Machine-learning estimates for possibly hypothetical materials (not first-principles results):

Calculations on the (010) surface plane of RbFe3Se2F18 (space group #63) with ML-RPBE yield a carbon adsorption energy calculated with the RPBE functional of 4.79 eV. Calculations on non-crystalline (Al2O3)0.84(B2O3)0.16 with ML-r2SCAN+rVV10 (remark: a learned potential made the glass) yield a mass per unit volume of 3.01 g cm⁻³. Calculations on TaFeC2 (space group #166) with ML-r2SCAN, quasi-harmonic to first order yield an α_V/3 at 300 K (r2SCAN) of 6.4 ppm/°C. With ML-r2SCAN+rVV10, we obtain for non-crystalline (In2O3)0.427(Ga2O3)0.145(SnO2)0.291(Al2O3)0.137 (remark: a learned potential made the glass) a mass per unit volume of 6.10 g cm⁻³. With ML-r2SCAN, we obtain for amorphous Si64Al25Mg11 oxide (remark: a learned potential made the glass) an ε(0) of 5.21. Calculations on Ta2PtS6 (space group C2/m) with ML-r2SCAN+rVV10 yield an ω_p of 1.75 eV. Calculations on Cs2CdZn4As4 (space group Cmcm) (temperature: 300) with ML-r2SCAN yield an isotopically pure average lattice thermal conductivity at 300 K (r2SCAN, BTE) of 1.19 W/m·K. With ML-r2SCAN, we obtain for RbNa2NbO4 (space group #176) an isotopically pure average lattice thermal conductivity at 300 K (r2SCAN, BTE) of 1.43 W/m·K. Calculations on Na2Sr3Nb5O15 (space group #83) with ML-r2SCAN+rVV10 yield a bulk modulus B_0 of 187 GPa. Calculations on a dilute Sr solute in W (space group Im-3m) with ML-r2SCAN yield a heat of solution ΔH_sol from the pure element of 6.27 eV. With ML-HSE06, we obtain for Na3Fe4BiAg2O10 (space group #1) a predicted energy gap of 3.07 eV. With ML-RPBE, we obtain for the (11-20) surface of Dy12U2Tc10Ge18Rh21 (space group R3m) a nitrogen adsorption energy calculated with the RPBE functional of -1.05 eV. With an ML model of the study of a defect (r2SCAN+rVV10, against HSE06's band edges), we obtain for substitutional antimony on the germanium site in ordered GeSe0.25S0.75 (space group #2) (remark: further charges may be stable) a defect formation energy at mid-gap under the most favorable growth conditions of 0.79 eV. With ML-r2SCAN, we obtain for BaCa2O3 (space group I-4) an ε_∞ (r2SCAN) of 3.48. With ML-r2SCAN, we obtain for LaBiO2Se (space group #38) (temperature: 300 K) a lattice contribution to thermal conductivity in the isotopically pure limit of 3.19 W/m·K. With ML-r2SCAN+D3, we obtain for non-crystalline Ge14Sb14Se72 (remark: a learned potential made the glass) a predicted band gap E_g excluding band-tail states of 1.52 eV.